Surrogate-model predictions

Task: estimate the estimated DFT-r2SCAN result for Pdᵢ migration in orthorhombic YF₃ (singly positive).
Answer: migration barrier 1.26 eV